Estimated by a model fitted to DFT

Crystal  Functional  Remark  Work of interfacial separation [J/m^2]
Ta (110) (Im-3m)/Mo2GaC (0001) (P6_3/mmc) junction  ML-predicted r2SCAN+rVV10  -  6.1
Al (110) (Fm-3m)/CsPbBr3 (110) (Pm-3m) junction  ML-predicted r2SCAN+rVV10  this method failed a lab check: work of separation  0.4